ML-r2SCAN predicts that Pd5BiP (P4/mmm) has a reflectivity at 633 nm of 56.1 %.